Estimates, from a fitted model

Typical value at room temperature, ML-estimated dielectric constant of Ta$_5$Zr$_2$LiBa$_2$O$_{19}$: 34